# Learned estimates of DFT results (not first-principles results)

When an amorphous SiO2/HfO2 stack with an oxide layer whose cations are 50% neodymium and 50% titanium is calculated with ML-r2SCAN (remark: a learned potential made the glass; this method failed a lab check; the HfO2 is largely crystalline), the ΔVt is -0.301 V.

When an amorphous SiO2/HfO2 stack with an oxide layer whose cations are 75% strontium and 25% lanthanum is calculated with ML-r2SCAN (remark: a learned potential made the glass; this method failed a lab check; the HfO2 is largely crystalline), the ΔVt is -1.059 V.

We ran ML-r2SCAN on an amorphous SiO2/HfO2 stack with an oxide layer whose cations are 75% terbium and 25% tin (remark: a learned potential made the glass; this method failed a lab check; the HfO2 is largely crystalline) and found that its ΔVt is -0.333 V.

When amorphous SiO2/HfO2 with an oxide layer of 75% Th and 25% W is calculated with ML-r2SCAN (remark: a learned potential made the glass; this method failed a lab check; the HfO2 is largely crystalline), the ΔVt is -0.311 V.

We ran ML-r2SCAN on an amorphous SiO2/HfO2 stack with an oxide layer whose cations are 75% cesium and 25% boron (remark: a learned potential made the glass; this method failed a lab check; the HfO2 is largely crystalline) and found that its ΔVt is -1.953 V.

We ran ML-r2SCAN on amorphous SiO2/HfO2 with an oxide layer of 75% Pb and 25% B (remark: a learned potential made the glass; this method failed a lab check; the HfO2 is largely crystalline) and found that its ΔVt is -0.856 V.

When amorphous SiO2/HfO2 with an oxide layer of 75% Lu and 25% Gd is calculated with ML-r2SCAN (remark: a learned potential made the glass; this method failed a lab check; the HfO2 is largely crystalline), the ΔVt is -0.292 V.

We ran ML-r2SCAN on an amorphous SiO2/HfO2 stack with an oxide layer whose cations are 50% boron and 50% vanadium (remark: a learned potential made the glass; this method failed a lab check; the HfO2 is largely crystalline) and found that its ΔVt is -0.195 V.